# Learned estimates of DFT results for known or invented materials

ML-r2SCAN+rVV10 run on monolayer ZrSe2 on NbS2 finished: unrelaxed work of adhesion = 0.27 J m-2
ML-DFT-r2SCAN run on La2Pd4SbP3 (#115) finished: estimated band gap E_g = 0.00 eV
an ML model of the study of a defect (r2SCAN+rVV10, against HSE06's band edges) run on SiSeS (P21/c), As on Si's site (remark: further charges may be stable) finished: defect formation energy E_f (E_F at midgap, most favorable chemical potentials) = 1.11 eV
ML-r2SCAN+rVV10 run on In(SeH)Se (#7) finished: formation energy = -0.41 eV/atom